These calculated values have been blurred a little, so none is exact

1. α-Al2O3 (space group R-3c), Ga on Al's site next to interstitial Cu: approximate HSE06 charge-state transition level (3+/2+) referenced to the VBM 0.82 eV
2. monoclinic HfO2 (space group P21/c), C on O's site next to Mg on Hf's site: approximate HSE06 charge-state transition level (0/2-) referenced to the VBM 3.82 eV